Values estimated by a neural network for possibly hypothetical materials (not simulated directly).

compound	symmetry	system	theory	remark	transition level above valence band (+1/0) [eV]
triclinic VIn3Al8Sb12	No. 1	v_In defect	ML-r2SCAN+rVV10 with HSE06 band edges	further charges may be stable	0.20